# Neural-network predictions (not calculations)

ML-r2SCAN with HSE06 band edges gives Rh₂Si on a β-Ga₂O₃(010) substrate (remark: this method failed a lab check) an electron barrier of 0.67 eV.